Estimates, from a fitted model

compound | ML-estimated linear expansion coefficient [10⁻⁶/K]
Ca4Cr3Ga7O19 9.7
HfTi3Cl16 27.7
Ti0.96Sc0.04 (P6_3/mmc, No. 194) 9.0
TeBr4 36.0
H5ReN4 27.6
Mo0.45W0.55S2 (P63/mmc) 7.3
Sr2TaAs3 13.1
La2Zn4O7 10.9
KGd(CrS4)2 16.0
AlK0.96Li0.04O4Si 11.9
YTiAl11 15.3
GeCu2 19.3
SmS13 21.6
Na4Cr4Si6As6O17 11.7
Dy0.85Ce0.15 9.4
GaAgB4Pb4S12 13.8
Cr4In2O15 13.4
SrFe4O7 9.2
Zr2Ge 9.2
Br2O7 43.8
LaCo0.5Cu0.5O3 11.8
K3In2(VO4)3 15.6
Nb(AsF6)F2 28.7
Sr2PtO3 9.8
Y0.08Ga2Pt0.92 (Fm-3m, No. 225) 12.0
Ag4SeTe 18.8
Na2Hf3W8O31 2.9
Hf0.4Ti0.6O2 6.3
Ca2CdN2 13.6
Rb0.2Ge0.8N2 10.0
HfC0.4N0.6 (Fm-3m) 6.6
Na3SrCr3Se7 16.1